A machine-learned model estimated all of the following values to approximate the stated functional; they are not calculations or measurements. Some random noise has been added.

For the relaxed film-substrate work of separation for Pb(001) on Sn-ended Zr2SnC(0001) (211 MAX structure) with 7.3e14 C atoms per square centimetre where the two meet (remark: not checked against measurements), the ML-r2SCAN value is 0.70 J/m².
Checked the ML-r2SCAN work of separation after relaxation for the Re(0001)/rock salt-type TiC(110) boundary decorated with an amount of B equivalent to 0.25 ML (remark: not checked against measurements) and got 4.44 J/m2.
In the case of O-ended delafossite-type PtCoO2(0001) coated with Tl(0001), with 1.0e15 atoms/cm² of Ti at the boundary (remark: this method has passed no lab check, and failed one on pairs that react), the relaxed separation work (lower of the values for leaving the impurity on the film or on the substrate) from ML-r2SCAN+rVV10 is 1.55 J/m2.
Here the relaxed work of separation for the interface between CuAu(101) and Zr-ended aluminium diboride-type ZrB2(0001) containing F at an areal density of 3.8 nm^-2 (remark: this method has passed no lab check, and failed one on pairs that react) is given by ML-r2SCAN+rVV10 as 2.1 J/m2.
According to ML-r2SCAN+rVV10, the relaxed work of separation for In(101) deposited over a sheet density of 6.5e14 Cl atoms per cm² on RhSi(110) (FeSi structure) (remark: this method has passed no lab check, and failed one on pairs that react) equals 0.9 J/m2.
